Estimated by a model fitted to DFT

Compound, Symmetry, Case, Method, Result
monoclinic hafnium(IV) oxide, No. 14, Ni(i)-Si(Hf), ML-predicted HSE06, binding energy Eb (> 0 is attractive) for (Si(Hf)-Ni(i))²⁻ formed from Si(Hf)²⁻ + Ni(i)⁰ 1.42 eV
4H-SiC, P63mc, Ge on C's site next to interstitial H, estimated HSE06, binding energy Eb (> 0 is attractive) for (Ge(C)-H(i))⁻ formed from Ge(C)⁰ + H(i)⁻ 0.16 eV